Neural-network predictions for materials that may not exist (not calculations)

Ti(0001)/Al-ended 312 MAX-structured Ti₃AlC₂(0001) interface by ML-r²SCAN+rVV10 (remark: this method failed a lab check) → work of separation 3.81 J/m²
Pd(111)/FeB-structured TiSi(210) interface by ML-r²SCAN+rVV10 (remark: this method failed a lab check) → work of separation 4.26 J/m²
CoAl(110)/fluorite-structured BaF₂(111) interface by ML-r²SCAN+rVV10 (remark: this method failed a lab check) → work of separation 0.53 J/m²
La(111)/rhenium trioxide-structured ReO₃(110) interface by ML-r²SCAN+rVV10 (remark: this method failed a lab check) → work of separation 4.30 J/m²